Machine-learning estimates, not calculations

[ML-r²SCAN+rVV10] orthorhombic YGe(010)/tetragonal Sn(100): work of separation = 1.58 J/m²
[ML-r²SCAN+rVV10] cubic TmAu(100)/monoclinic CoGe(001): work of separation = 3.65 J/m²
[ML-r²SCAN+rVV10] B35 CoSn(0001)/hexagonal FeSn(0001): work of separation = 4.13 J/m²
[ML-r²SCAN+rVV10] monoclinic NbSb2(20-1)/rhombohedral Sb(0001): work of separation = 0.58 J/m²
[ML-r²SCAN+rVV10] P6/mmm LaZn5(10-10) on Fm-3m LuS(100): work of separation = 1.39 J/m²
[ML-r²SCAN+rVV10] hexagonal Zr5Al3C(0001)/hexagonal Mg(0001): work of separation = 2.21 J/m²
[ML-r²SCAN+rVV10] L12 Ni3Si(110)/trigonal ZrTe2(0001): work of separation = 1.82 J/m²
[ML-r²SCAN+rVV10] tetragonal TaP(103)/thortveitite-type In2Si2O7(110) (remark: this method failed a lab check: work of separation): work of separation = 1.34 J/m²
[ML-r²SCAN+rVV10] face-centered cubic Ni(100)/α-ZnAl2S4(100) (remark: this method failed a lab check: work of separation): work of separation = 2.58 J/m²
[ML-r²SCAN+rVV10] rhombohedral Bi(01-12)/rhombohedral PdCoO2(0001): work of separation = 3.18 J/m²
[ML-r²SCAN+rVV10] Fd-3m HfW2(100) on P-3m1 MgI2(0001) (remark: this method failed a lab check: work of separation): work of separation = 0.68 J/m²
[ML-r²SCAN+rVV10] cubic LaCd(110)/orthorhombic InPO4(112) (remark: this method failed a lab check: work of separation): work of separation = 2.53 J/m²
[ML-r²SCAN+rVV10] hexagonal MoP(0001)/cubic Rb2O(111) (remark: this method failed a lab check: work of separation): work of separation = 0.85 J/m²
[ML-r²SCAN+rVV10] P-421c Pd4S(100) on P2/c GdTaO4(001) (remark: this method failed a lab check: work of separation): work of separation = 1.3 J/m²
[ML-r²SCAN+rVV10] Sr(111)/MgF2(100) (rutile structure) interface (remark: this method failed a lab check: a work of adhesion's change between two substrates): work of separation = 0.43 J/m²